Estimates for ideal, clean interfaces

Nb₅Si₃(100) on a KAlF₄(001) substrate by ML-predicted r2SCAN+rVV10 (remark: this method failed a lab check: work of separation) => work per unit area to separate the interface into two free surfaces 0.53 J/m^2
CuZn(110) on N-ended Ta2N(11−21) (ε-Fe2N structure) by ML-predicted r2SCAN+rVV10 (remark: this method has passed no lab check, and failed one on pairs that react) => reversible work per unit area to separate the interface into two free surfaces 2.02 J/m^2
Sn(100) on an orthorhombic perovskite BaTiO₃(010) substrate by ML-predicted r2SCAN+rVV10 (remark: this method failed a lab check: work of separation) => work per unit area to separate the interface into two free surfaces 0.66 J/m^2
Ag(100) on a zinc-blende BN(100) substrate by ML-predicted r2SCAN+rVV10 (remark: this method failed a lab check: work of separation) => work per unit area to separate the interface into two free surfaces 1.12 J/m^2
Ru(0001) on an AgScSe₂(101̄0) substrate by ML-predicted r2SCAN+rVV10 (remark: this method failed a lab check: work of separation) => work per unit area to separate the interface into two free surfaces 2.07 J/m^2
P63/mmc Mo2GaC(0001) on P42/mnm IrO2(110) by ML-predicted r2SCAN+rVV10 => work per unit area to separate the interface into two free surfaces 4.33 J/m^2
ZrSi₂(001) on a TaMoN(001) substrate by ML-predicted r2SCAN+rVV10 => work per unit area to separate the interface into two free surfaces 1.7 J/m^2
P4/mcc TaTe4(100) on R-3m HgIn(10-14) by ML-predicted r2SCAN+rVV10 => work per unit area to separate the interface into two free surfaces 0.75 J/m^2
ZrB₂(101̄1) on a TeO₂(100) substrate by ML-predicted r2SCAN+rVV10 (remark: this method failed a lab check: work of separation) => work per unit area to separate the interface into two free surfaces 1.59 J/m^2
Ho(0001) on a PtTe₂(0001) substrate by ML-predicted r2SCAN+rVV10 => work per unit area to separate the interface into two free surfaces 2.17 J/m^2
TiC(100) on a FePt(100) substrate by ML-predicted r2SCAN+rVV10 => work per unit area to separate the interface into two free surfaces 2.84 J/m^2
LaSn₃(110) on a LuRh₂(100) substrate by ML-predicted r2SCAN+rVV10 => work per unit area to separate the interface into two free surfaces 3.07 J/m^2
In₂O₃(0001) (corundum type) with a CuAu(101) overlayer by ML-predicted r2SCAN+rVV10 (remark: this method failed a lab check: a work of adhesion's change between two substrates) => reversible work per unit area to separate the interface into two free surfaces 1.25 J/m^2
calcite-structured MgCO₃(101̄4) with a Zn(0001) overlayer by ML-predicted r2SCAN+rVV10 (remark: this method failed a lab check: a work of adhesion's change between two substrates) => reversible work per unit area to separate the interface into two free surfaces 0.34 J/m^2
LaRh₂(110) on a tetragonal YSi₂(001) substrate by ML-predicted r2SCAN+rVV10 => work per unit area to separate the interface into two free surfaces 3.78 J/m^2
Nb₃Sn(111) on a Cs₂O(0001) substrate by ML-predicted r2SCAN+rVV10 (remark: this method failed a lab check: work of separation) => work per unit area to separate the interface into two free surfaces 0.48 J/m^2